Estimates for ideal, clean interfaces

| Crystal | Method | Remark | Work of separation [J/m²] |
|---|---|---|---|
| Mg(0001) bonded to C49-type TiSi2(111) | ML-predicted r2SCAN+rVV10 | this method has passed no lab check, and failed one on pairs that react | 1.64 |
| SrHg(110)/ScPtSb(110) interface | ML-predicted r2SCAN+rVV10 | this method failed a lab check: work of separation | 1.6 |